Estimates, from a fitted model

For each compound: ML-estimated lattice constant [Å]; ML-estimated Debye temperature θ_D [K]; ML-estimated volume per atom [Å³]
Pb2RbCuO5 [P4/mmm]: 5.354 240 15.83
Li6AsO5Br [F-43m]: 8.31 477 11.75
PbPd2Sr2 [P4/mbm]: 8.18 185 25.9
Co(AlO3)2 [P4_2/mnm]: 4.304 785 8.99
WCoCl6 [P-31c]: 6.34 177 23.5
SrSi1.98Ga0.02 [P4_132]: 7.34 375 23.4
K2SnCu3F12 [R-3]: 7.74 295 14.21
Ga2CoCu [Fm-3m]: 5.782 373 12.77
Si3Bi2Fe3O12 [Ia-3d]: 10.44 435 12.07
In2(TiN2)3 [R-3c]: 4.459 521 11.45
LiDyS2 [R-3m]: 3.977 311 20.6
Ta2Mn3Ni [P6_3/mmc]: 4.938 378 13.40
Eu2SCl2 [P-3m1]: 5.381 226 27.7
Pr4ScPd [F-43m]: 12.74 164 29.7
Rh2Au5F21 [P4_12_12]: 6.61 195 13.91
NdFe4P10.8As1.2 [Im-3]: 7.80 619 14.27
Cs2MgSe2O6 [R-3m]: 5.665 265 17.82
Pd5SnP [P4/mmm]: 4.040 261 15.33
Nd2SeS2 [P-3m1]: 4.356 269 25.8
Li2TlAg [F-43m]: 6.50 196 18.25
Ti2Mn2Co2O9 [P3c1]: 6.149 532 10.72
NaBaSmH2S2 [I4/mmm]: 4.811 279 20.5
BaSc2Ge2 [I4/mmm]: 4.453 299 25.7
Fe5Sb4 [I4/m]: 8.51 289 16.99